# Surrogate-model predictions for materials that may not exist (not simulated directly)

[ML-r2SCAN] hexagonal Zn3Ag (0001) surface in P63/mmc: WF = 4.50 eV
[ML-HSE06 with spin–orbit coupling] ZnTe/Al0.4375Ga0.5625As0.3125Sb0.6875 heterojunction grown on InP(001) (remark: this method failed a lab check): VBM of ZnTe relative to Al0.4375Ga0.5625As0.3125Sb0.6875 = -0.37 eV